Rough figures, taken from calculations and perturbed at random

Calculations on a complex of the H_i defect and Nb on the Hf sublattice at nearest-neighbour separation in monoclinic HfO2 with approximate HSE06 yield a binding energy (positive if they attract) (Nb_Hf(0) + H_i(-1) → Nb_Hf–H_i(-1)) of 0.28 eV.